Values estimated by a neural network for known or invented materials:

PbZr₀.₅Hf₀.₅O₃/BaZr₀.₂₅Ti₀.₇₅O₃ interface (substrate: K₀.₅Ag₀.₅TaO₃(001)) by an ML model of a dielectric-dependent hybrid with spin–orbit coupling (remark: this method failed a lab check) -> valence band offset ΔE_v (positive if lower in the second layer) 0.85 eV
Im-3m Na(110) on P4/mbm YB4(100) by ML-r²SCAN+rVV10 (remark: this method failed a lab check) -> interfacial work of separation 1.52 J/m²
In₀.₄₃₇₅Al₀.₅₆₂₅As/In₀.₈₇₅Al₀.₁₂₅P interface (substrate: In₀.₅₆₂₅Ga₀.₄₃₇₅P(001)) by ML-HSE06 with spin–orbit coupling (remark: this method failed a lab check) -> conduction band offset ΔE_c (positive if lower in the first layer) -0.19 eV
Li₄Al₃Ge₃O₁₂I (space group P4̄3n), point defect V_{I}⁰, I-rich by ML-r2SCAN -> defect formation energy 3.56 eV
BaCe₂CoS₅ (space group I4/mcm), (001) surface plane by ML-RPBE -> *CO adsorption energy ΔE from RPBE -0.46 eV
amorphous Si79B21 oxynitride with 41% N by ML-r2SCAN (remark: a learned potential made the glass) -> total dielectric constant (electronic + ionic) 5.21
La₆CdBiAsPd₇ (space group P2/m) by ML-r2SCAN -> estimated band gap 0.00 eV
UNi₄Pt (space group F4̄3m), (110) surface plane by an ML model of the study of adsorption in HSE06+D4 (starting from r²SCAN's structures) -> energy of adsorption of oxygen from D4-corrected HSE06 -1.53 eV
LiTiO(PO₄) (space group P2₁/c) by ML-HSE06 -> estimated band gap 5.00 eV
MgCdSe₂ (space group I4̄2d), point defect Seᵢ, in the growth that favours it most by ML-r²SCAN with HSE06 band edges (remark: further charges may be stable) -> formation energy with the Fermi level at midgap 1.56 eV
Hf7SnO16 (space group P-4m2) by ML-r2SCAN -> static dielectric constant ε_0 53.6
orthorhombic SrHfO₃ (010)/tetragonal CuMnAs (001) stack by ML-r²SCAN+rVV10 (remark: this method failed a lab check) -> interfacial work of separation 1.73 J/m²
HfNBr (space group P4/nmm), point defect V_{Br} by ML-HSE06 (remark: further charges may be stable) -> charge-state transition level (+/0) referenced to the VBM 2.91 eV
amorphous Bi52Au48 oxide by ML-r²SCAN with HSE06's shift (remark: a learned potential made the glass; this method failed a lab check) -> estimated E_g (Tauc) 2.95 eV
HoNiSn (space group P6̄2m) by ML-r2SCAN -> electrical resistivity at 300 K 29.4 μΩ cm
Hf₃MoRu₂ (space group P4/mmm), (201) surface plane by ML-r2SCAN -> surface energy per unit area 2.64 J/m²
Rh₃Ir₇ (space group C2/m), (001) surface plane by ML-r2SCAN -> work function Φ 5.07 eV
CoGaSn (space group Pnma) by ML-r2SCAN -> B_0 103 GPa
Ca₂SiS₄ (space group P2₁/m), (001) surface plane, from the bulk band edges by ML-HSE06 -> ionization potential 5.07 eV
NaScGe2O6 (space group P21/m) by ML-PBE0 -> high-frequency dielectric constant 2.95
Nb3Ge on GaN(000-1) by ML-r2SCAN -> interface energy 0.66 J/m²
Lu₆Cu₃O₅F₁₄ (space group P1̄) by ML-r2SCAN -> m_h* 18.9 mₑ
FrK(ClO₄)₂ (space group R3̄m) by ML-r2SCAN -> m_h* 12.5 mₑ
amorphous As59Al41 oxynitride with 20% N by ML-HSE06 (remark: a learned potential made the glass) -> estimated bandgap with tail states 3.78 eV
Au (space group Fm3̄m), dilute limit of Mn doping by ML-r2SCAN -> impurity solution energy relative to its pure element -0.88 eV
Ba₃Au₄Sb₂ (space group C2/m) by ML-r²SCAN+rVV10 -> estimated band gap 0.00 eV
LaAlS₃ (space group Ama2) by ML-r²SCAN and r²SCAN+rVV10 -> static dielectric constant ε_0 12.0
trigonal SnSe₂ (0001) on tetragonal HgCdTe₂ (100) [zincblende (110)] by ML-r²SCAN+rVV10 with HSE06 band edges -> valence band offset ΔE_v (positive if lower in the substrate) -1.01 eV
amorphous Si51La39Ta10 oxide by ML-r2SCAN (remark: a learned potential made the glass) -> ΔE_form -3.27 eV per atom
Sc₄Ti₃N₇ (space group R3̄), (0001) surface plane by ML-r2SCAN -> surface energy per unit area 3.12 J/m²
La₂YSb₂NbO₁₂ (space group C2/c) by ML-HSEsol -> static dielectric constant ε_0 18.5
Mo₅Si₃ (101)–Sn (100) interface by ML-r²SCAN+rVV10 (remark: this method failed a lab check) -> interfacial work of separation 2.35 J/m²